Machine-learning estimates, not calculations

We ran ML-predicted r2SCAN+rVV10 on the fcc Au (110)/brownmillerite Ba2In2O5 (100) interface (remark: this method failed a lab check: work of separation) and found that its interfacial work of separation is 1.66 J/m2. We ran ML-predicted r2SCAN+rVV10 on the NaCl-type ThGe (100)/anti-ThCr2Si2-type Gd2BiO2 (001) interface and found that its interfacial work of separation is 2.1 J/m2. When the hexagonal YCu5 (11-21)/tetragonal Mo3B2 (110) interface is calculated with ML-predicted r2SCAN+rVV10, the interfacial work of separation is 4.03 J/m2. We ran ML-predicted r2SCAN+rVV10 on Fm-3m Co2MnSi(211) on Pnma SnSe(100) (remark: this method failed a lab check: work of separation) and found that its interfacial work of separation is 1.57 J/m2.